At the ML-r²SCAN level, Li3Sb7O19 in P63/m shows a me* of 0.4 m0.

According to ML-r²SCAN+rVV10, the Cr(110)/Ga-terminated 211 MAX-structured Ti2GaC(0001) interface (remark: this method failed a lab check) has an ideal work of separation (W_sep) of 3.6 J/m2.

At the ML-r²SCAN level, a (010)-oriented surface of HfUO5 in C2/c (from the bulk band edges) shows an E_vac − E_VBM of 7.4 eV.

At the ML-r²SCAN+rVV10 level, NpSe2Cl2 in I-4 shows a valence-band hole effective mass of 7 m0.

At the ML-r²SCAN level, CdZn2Se3 in Ccc2 (remark: without LO-TO splitting) shows an ω_max(Γ) of 225 cm^-1.

According to ML-r²SCAN+rVV10, a Ti(0001) contact to InSe monolayer has an unrelaxed work of separation W_sep of 5.1 J/m2.

At the ML-r²SCAN+rVV10 level, a (001)-oriented surface of RuLu3Br4 in P21/m shows a specific surface energy of 0.1 J/m2.

At the ML-r²SCAN+rVV10 level, Sn(100) on CaF2(110) (fluorite structure) (remark: this method failed a lab check) shows an ideal work of separation (W_sep) of 0.3 J/m2.